Machine-learning estimates, not calculations

Crystal; Method; Remark; Work of separation [J/m²]
MAX-phase Zr₂InN(101̄0)/trigonal SnSe₂(0001) junction; ML-estimated r2SCAN+rVV10; this method failed a lab check: work of separation; 1.62
Rh(001)/C40-type NbSi₂(112̄1) stack; ML-estimated r2SCAN+rVV10; this method has passed no lab check, and failed one on pairs that react; 5.11
cubic RuAl(100)/CsCl-type SmRh(111) junction; ML-estimated r2SCAN+rVV10; -; 4.47
PbFCl-type CaHBr(001)/tetragonal Cu₂ZnSnSe₄(100) junction; ML-estimated r2SCAN+rVV10; -; 0.23